Surrogate-model predictions

carborundum (P63mc, No. 186), Zr–vacancy pair moving on the Si sublattice, 4H, 1+ charge state; ML-predicted r²SCAN; migration barrier: 5.64 eV
gallium mononitride, Sc hopping between interstitial positions, 3+ charge state; ML-predicted r²SCAN; migration barrier: 1.65 eV
HfSiO4 (I41/amd), Ru migration by the interstitial mechanism, zircon-type, charge 0; ML-estimated HSE06; migration barrier: 0.98 eV
gallium monoarsenide, Si–vacancy pair moving on the As sublattice, 2+ charge state; surrogate HSE06; migration barrier: 2.22 eV
aluminum(III) oxide (R-3c, No. 167), Fe–vacancy pair moving on the Al sublattice, corundum, 2- charge state; ML-r²SCAN; migration barrier: 2.65 eV
tin(IV) oxide (P42/mnm, No. 136), Ge–vacancy pair moving on the Sn sublattice, rutile, 4- charge state; estimated HSE06; migration barrier: 2.61 eV
TaN (P-6m2), Sn migration by the vacancy mechanism, WC-type, on N's site, paired with a vacancy of N; surrogate r²SCAN; migration barrier: 5.4 eV
titanium(IV) oxide (P42/mnm, No. 136), F–vacancy pair moving on the O sublattice, rutile, 1+ charge state; ML-predicted r²SCAN; migration barrier: 1.86 eV
Ta (Im-3m), Lu migration by the vacancy mechanism, bcc, on Ta's site, paired with a vacancy of Ta; surrogate r²SCAN; migration barrier: 1.04 eV
lanthanum sesquioxide (P-3m1, No. 164), Cl–vacancy pair moving on the O sublattice, hexagonal, 1+ charge state; estimated r²SCAN; migration barrier: 2.62 eV
cadmium(II) telluride, C–vacancy pair moving on the Te sublattice, neutral charge state; ML-predicted HSE06; migration barrier: 1.7 eV
titanium(IV) carbide (Fm-3m, No. 225), Sc–vacancy pair moving on the C sublattice, rock-salt; ML-estimated r²SCAN; migration barrier: 4.54 eV
Y2O3 (Ia-3), N migration by the interstitial mechanism, bixbyite, charge +1; ML-predicted r²SCAN; migration barrier: 1.7 eV
germanium(IV) oxide (P42/mnm, No. 136), Sr–vacancy pair moving on the Ge sublattice, rutile, 6- charge state; ML-predicted r²SCAN; migration barrier: 2.62 eV
boron monoarsenide (F-43m, No. 216), Mn hopping between interstitial positions, zinc-blende, 2+ charge state; ML-predicted HSE06; migration barrier: 1.8 eV
tin(II) oxide (P4/nmm, No. 129), Sb hopping between interstitial positions, tetragonal, 5+ charge state; ML-r²SCAN; migration barrier: 1.52 eV